# Neural-network predictions for real and hypothetical materials

ML-r2SCAN+rVV10 gives tetragonal Au2BaTe2 (I41/amd, No. 141) a cohesion energy of 3.77 eV atom⁻¹.
ML-r2SCAN+rVV10 predicts that K2Tl2PbI6 (C2/m) has a cohesion energy of 2.69 eV atom⁻¹.
ML-r²SCAN gives tetragonal RhRu4Ta5 (P4/mmm, No. 123) a cohesion energy of 7.44 eV atom⁻¹.
ML-r²SCAN predicts that monoclinic IrAg2Ba3 (Cm, No. 8) has a cohesion energy of 3.35 eV atom⁻¹.
ML-r2SCAN+rVV10 predicts that triclinic Sb3AsS10 (P-1, No. 2) has a cohesion energy of 3.18 eV atom⁻¹.
ML-r²SCAN gives orthorhombic IrCoO4 (Pbcm, No. 57) a cohesion energy of 4.82 eV atom⁻¹.
ML-r²SCAN gives rhombohedral Au3Rh7Ru5InCd2 (R3m, No. 160) a cohesion energy of 4.72 eV atom⁻¹.
ML-r2SCAN+rVV10 predicts that triclinic BiNa2AsS4 (P1, No. 1) has a cohesion energy of 3.25 eV atom⁻¹.
ML-r²SCAN predicts that orthorhombic LaSrSbO5 (Pnma, No. 62) has a cohesion energy of 5.56 eV atom⁻¹.
ML-r²SCAN gives monoclinic GaLaCa3Sb4 (Cc, No. 9) a cohesion energy of 3.65 eV atom⁻¹.
ML-r²SCAN gives cubic Mo2VNb (F-43m, No. 216) a cohesion energy of 5.65 eV atom⁻¹.
ML-r²SCAN predicts that trigonal AgNi2Al5Sc2 (P3m1, No. 156) has a cohesion energy of 4.32 eV atom⁻¹.
ML-r²SCAN gives tetragonal Cu2CaAs2 (I4/mmm, No. 139) a cohesion energy of 3.67 eV atom⁻¹.
ML-r²SCAN predicts that Ba2MgAg6Ge (C2/m) has a cohesion energy of 2.88 eV atom⁻¹.
ML-r²SCAN gives PbBeTeO6 (P-31c) a cohesion energy of 4.29 eV atom⁻¹.
ML-r²SCAN gives Si3Bi3PSe6S6 (P4/m) a cohesion energy of 3.54 eV atom⁻¹.
ML-r²SCAN gives tetragonal Cu12VGe3 (P4/mmm, No. 123) a cohesion energy of 3.94 eV atom⁻¹.
ML-r²SCAN predicts that tetragonal Cu3InZnMg2Sr8 (P4/nbm, No. 125) has a cohesion energy of 2.31 eV atom⁻¹.
ML-r²SCAN predicts that rhombohedral CdBaTl4O8 (R3m, No. 160) has a cohesion energy of 3.58 eV atom⁻¹.
ML-r²SCAN gives orthorhombic Ga5PtSc2 (Cmcm, No. 63) a cohesion energy of 4.15 eV atom⁻¹.
ML-r²SCAN gives hexagonal Fe5Ca (P6/mmm, No. 191) a cohesion energy of 4.02 eV atom⁻¹.
ML-r²SCAN gives tetragonal CoFeHfIn (P4mm, No. 99) a cohesion energy of 4.67 eV atom⁻¹.
ML-r2SCAN+rVV10 predicts that monoclinic ZnCuBTe3 (Cm, No. 8) has a cohesion energy of 3.34 eV atom⁻¹.
ML-r2SCAN+rVV10 predicts that orthorhombic CuY2CsTeSe3 (Cmcm, No. 63) has a cohesion energy of 4.73 eV atom⁻¹.
ML-r2SCAN+rVV10 gives tetragonal Ga3ZnBa2Si3Sb9 (I41/amd, No. 141) a cohesion energy of 3.34 eV atom⁻¹.
ML-r²SCAN predicts that rhombohedral Ga2Pd2Mg2Ba (R-3m, No. 166) has a cohesion energy of 3.35 eV atom⁻¹.
ML-r²SCAN predicts that monoclinic Na6Ge2O7 (P21/c, No. 14) has a cohesion energy of 4.16 eV atom⁻¹.
ML-r2SCAN+rVV10 predicts that tetragonal C8H5CrNbO3 (I-42m, No. 121) has a cohesion energy of 5.53 eV atom⁻¹.
ML-r2SCAN+rVV10 gives orthorhombic Zn7AgSr2 (Amm2, No. 38) a cohesion energy of 2.02 eV atom⁻¹.
ML-r²SCAN predicts that orthorhombic MnTi8La2LiN12 (Cmcm, No. 63) has a cohesion energy of 6.15 eV atom⁻¹.
ML-r²SCAN gives monoclinic Pd3Ag6Ga2Zn (C2/m, No. 12) a cohesion energy of 3.22 eV atom⁻¹.
ML-r2SCAN+rVV10 gives Li5Si2 (R-3m) a cohesion energy of 2.82 eV atom⁻¹.